# Output of a DFT surrogate for materials that may not exist (not calculations)

[ML-r²SCAN] a-SiO2/a-HfO2 (Nd oxide layer, 3.6×10¹⁴ cations cm⁻²) (remark: a learned potential made the glass; this method failed a lab check; the HfO2 is largely crystalline): threshold shift = -0.574 V
[ML-r²SCAN] amorphous SiO2/HfO2 with an oxide layer of 75% Te and 25% W (remark: a learned potential made the glass; this method failed a lab check; the HfO2 is largely crystalline): threshold shift = -0.840 V